Within ML-r²SCAN, Mg2FeCo3 [#166] is found to have a minimum plasma frequency of 5.54 eV.
Within ML-r²SCAN, MoAlV [#153] is found to have a CIE L* of 79.8.